Machine-learning estimates, not calculations

Hf0.5Zr0.5O2 in hafnia's polar orthorhombic form, with Hf and Zr in alternate (001) planes, copper substituting for zirconium paired with a Fe_i interstitial / surrogate HSE06 (remark: shallow levels aren't counted) / energy of the +2/+1 transition below the conduction band bottom 4.28 eV
wurtzite BeO, Ga at a site normally held by O paired with substitutional Mo on the Be site at nearest-neighbour distance / ML-HSE06 (remark: shallow levels aren't counted) / transition level above valence band (-2/-3) 8.09 eV
α-Al2O3, complex of Ca on the Al site and Sr at an Al site / ML-estimated HSE06 / reaction energy gain for Ca_Al(-1) + Sr_Al(0) → Ca_Al–Sr_Al(-1) 0.52 eV
anatase (TiO2), complex of Sr on the Ti site and a Na_i interstitial / ML-estimated HSE06 / binding energy of the pair in charge state +2 0.06 eV